Task: estimate the ML-r²SCAN result for SrTi2O5 (space group C2).
Answer: hydrostatic charge coefficient d_h (absolute value) 6.94 pC/N

Q: What does ML-r²SCAN give for orthorhombic Mg2ScAl5Si13 (space group Imm2, no. 44)?
A: The imaginary part of the interband dielectric function at 1 eV is 17.7.

Q: What does ML-r²SCAN+U give for hexagonal Rb2Ca2Ni3O9 (space group P-6m2, no. 187)?
A: The cell volume per atom is 13.8 Å^3/atom.

Task: estimate the ML-r²SCAN+rVV10 result for orthorhombic Cs2GeAs2 (space group Ibam, no. 72) (evaluated at temperature T = 300 K).
Answer: heat-capacity-weighted relative anharmonic linewidth (% of phonon frequency) 3.02

Task: estimate the ML-r²SCAN result for Ca3Ni4Si4 (space group Immm).
Answer: −ε′/ε″ (633 nm) 0.51

Task: estimate the ML-r²SCAN+rVV10 result for Pnma PtSi(101) on Fm-3m HoS(100).
Answer: contact potential 2.73 eV

Q: What does ML-r²SCAN shifted to the HSE06 gap give for Sr2Ag2B18Te15O15 (space group P2/c)?
A: The long-wavelength birefringence is 0.256.

Task: estimate the ML-r²SCAN+rVV10 result for trigonal TlPSnCl6 (space group P312, no. 149).
Answer: m_e* (∥ ab) 1.35 m₀

Task: estimate the ML-r²SCAN result for orthorhombic Si2Au5Pt (space group Pbam, no. 55).
Answer: imaginary part of the interband dielectric function at 1.25 eV 29.2

Q: What does ML-r²SCAN give for monoclinic AgGaTi2O6 (space group C2/c, no. 15)?
A: The polaron binding energy E_p (holes) is 337 meV.

Q: What does ML-r²SCAN with HSE06's shift give for amorphous La86Mg14 oxide (remark: a learned potential made the glass; this method failed a lab check)?
A: The n(633 nm) is 2.064.

Task: estimate the ML-HSE06 with spin–orbit coupling result for AlGaSb (75% Al)/AlAsP (62.5% P), (001) orientation, at the in-plane lattice constant of In0.25Al0.75As.
Answer: predicted band gap E_g of the second layer 1.71 eV